A fitted model's guesses for real and hypothetical materials (not simulated directly):

Zr$_3$Sn (#221) | ML-r²SCAN | orientation-averaged linear expansion coefficient α(300 K): 8.8 ppm/°C